Surrogate-model predictions

When La on Hf's site next to a vacancy of Hf in monoclinic HfO2 (space group P21/c) is calculated with ML-HSE06 (remark: shallow levels aren't counted), the transition level above valence band (0/-1) is 1.12 eV.